CaScSbO5 [No. 15] by ML-r²SCAN+U and HSE06 → total infrared intensity 6836 km/mol